| Compound | Space group | Case | Functional | Remark | Result |
|---|---|---|---|---|---|
| hexagonal cobalt(0001) on a trigonal gallium phosphate (0001) substrate | - | - | ML-r²SCAN+rVV10 | this method failed a lab check | work of separation 1.87 J/m² |
| amorphous lanthanum disilicate on a ML molybdenum disulfide substrate | - | - | ML-r²SCAN with hybrid band edges | a learned potential made the glass; this method failed a lab check | electron barrier 3.42 eV |
| a-GeSbTe (atomic ratio Ge:Sb:Te = 12:37:51) | - | - | an ML model of a learned potential | - | density 5.92 g/cm³ |
| a-La–P–O (27.3 at.% La, 9.1 at.% P and 63.6 at.% O) | - | - | ML-r²SCAN with HSE06's shift | a learned potential made the glass; this method failed a lab check | estimated Tauc gap 5.51 eV |
| amorphous Ga26Si8Te21S45 | - | - | ML-r²SCAN+D3 | a learned potential made the glass | formation energy -0.49 eV/atom |
| NbW deposited on amorphous silica | - | - | ML-r²SCAN | a learned potential made the glass | unrelaxed work of separation 2.22 J/m² |
| Ba3NF3 | P21/m | Ag on Ba's site | ML-HSE06 | further charges may be stable | transition level above valence band (+1/0) 0.45 eV |
| SrNb2O5 | I-4m2 | - | ML-r²SCAN | - | bulk modulus 173 GPa |
| trigonal Li6InN3 | P31 | - | ML-r²SCAN | - | formation energy -0.44 eV/atom |
| Ga0.875Al0.125N/Al0.75In0.25N heterojunction on a (0001) ZnO substrate | - | - | ML-HSE06 + spin-orbit coupling | this method failed a lab check | electron barrier from the first layer into the second 0.03 eV |
| hexagonal Y3Au5 | P-62m | (10-10) surface | ML-r²SCAN | - | work function 3.95 eV |
| orthorhombic SrInCl5 | Pnma | - | ML-HSE06 | - | electronic permittivity 2.94 |
| Si2ONSeF | Pca21 | (010) surface | ML-r²SCAN+rVV10 | - | surface energy 0.12 J/m2 |
| YCu5 on Si(111) | - | - | ML-r²SCAN | - | interface energy 0.26 J/m² |
| monoclinic Cs2KYCl6 | P21/c | - | ML-r²SCAN+rVV10 | - | electron effective mass 3.8 m_e |
| KCaBi | P4/nmm | Ba on Bi's site, in the growth that favours it most | ML-r²SCAN with HSE06 band edges | further charges may be stable | formation energy with Fermi level in mid gap 2.12 eV |
| trigonal Ba2CdTe3 | P-3m1 | - | ML-r²SCAN | - | formation energy -1.52 eV/atom |
| tetragonal iridium oxide (101)/hexagonal barium nickelate (11-20) Schottky contact | - | - | ML-r²SCAN+rVV10 with HSE06 band edges | this method failed a lab check | electron barrier 0.57 eV |
| triclinic RbCu3In6SiTe13 | P1 | - | an ML model of an optimally tuned hybrid with spin-orbit coupling | - | estimated band gap 1.39 eV |
| rhombohedral Ca6MgCu22 | R3m | - | ML-r²SCAN | - | estimated band gap 0.00 eV |
| VRh3/Ga2AsSb(001) | - | - | ML-r²SCAN | - | interface energy 0.36 J/m² |
| lithium chloride (001) (rock salt type) covered by Pt3Sn(111) | - | - | ML-r²SCAN+rVV10 with HSE06 band edges | - | electron barrier 4.60 eV |
| monolayer arsenene on Pb(111) | - | - | ML-r²SCAN+rVV10 with HSE06 band edges | this method failed a lab check | electron barrier 0.59 eV |
| monoclinic SrFe4O7 | C2/c | diffusion of interstitial Sr, ion charge: 2, path: the easiest | ML-HSE06 on a learned potential's paths | - | migration barrier 0.72 eV |
| Zr2Os3Sb2 | R3m | - | ML-r²SCAN | - | electron effective mass 1.01 m_e |
| tetragonal YZnPO | P4/nmm | Si_P center | ML-r²SCAN with HSE06 band edges | further charges may be stable | transition level above valence band (0/-1) 0.38 eV |
| tin selenide (100) [Pnma] on a trigonal discandium carbide (0001) substrate | - | - | ML-r²SCAN+rVV10 | this method failed a lab check | work of separation 2.30 J/m² |
| orthorhombic CuSnCrS4 | Imma | - | ML-r²SCAN | - | bulk modulus 87 GPa |
| yttrium scandate/bismuth indate heterojunction on a (001) PbZrO3 substrate | - | - | an ML model of a dielectric-dependent hybrid + spin-orbit coupling | this method failed a lab check | hole barrier from the first layer into the second -0.71 eV |
| a-Si–Ta–Ti–O–N (24.2 at.% Si, 8.3 at.% Ta, 3.6 at.% Ti, 39 at.% O and 24.9 at.% N) | - | - | an ML model of a learned potential | - | density 4.07 g/cm³ |
| V2B3 | Cmcm | B migration by the vacancy mechanism, path: the easiest | ML-r²SCAN on a learned potential's paths | - | migration barrier 1.02 eV |
| orthorhombic HfGe3 | Imma | - | ML-r²SCAN | - | formation energy -0.23 eV/atom |